Estimates, from a fitted model

Columns: ML-estimated melting point [K]; ML-estimated thermal conductivity [W/(m K)]; ML-estimated hardness [GPa]; ML-estimated linear thermal expansion coefficient [ppm/°C]
Rb3EuBr6 | 924 0.87 0.65 29.2
Y2In17 | 699 30.9 1.03 24.1
Ni₀.₉₃S₀.₉₅O₀.₀₅ (space group P6₃/mmc, No. 194) | 1371 10.0 1.95 16.0
Cs₃MgCl₅ | 866 0.57 0.58 38.3
PdN₂ | 1071 60 11.9 7.2
Cs₂MnCl₄ | 840 0.83 0.55 30.0
Sr(AlC)₂ | 2030 15.9 11.1 8.6
ScBr₃ | 1009 1.70 0.93 23.6
CeLiS₂ (space group P2₁/c, No. 14) | 1788 1.84 2.61 16.0
LaCo2 | 1274 11.4 3.59 11.3
LuIr₂Ge₂ | 1940 14.8 5.8 9.7
Na3PrI6 | 785 0.485 0.65 36.6
Ba₂ScBiO₆ | 2252 4.71 8.6 8.9
Lu₂Ag₁₇ | 1240 90 1.89 18.3
Ag₀.₉₁Zn₀.₀₉ | 1116 215 1.61 19.4
K₃ScBr₆ | 919 0.86 0.59 31.9
Pd(ReO4)2 | 815 3.52 3.72 18.0
LiAlGa₄S₈ (space group F-43m, No. 216) | 1274 2.08 4.19 10.7
IBr₃ | 340 0.76 0.67 43.5
Ba₄Nb₂S₉ | 1606 0.84 2.29 17.0
AlCe6LiO11 | 2237 2.27 9.0 11.1
AsSeCl9 | 315 0.90 0.73 32.0
LiOK | 1079 3.04 1.78 26.7
CuI₃ | 508 0.98 0.89 26.6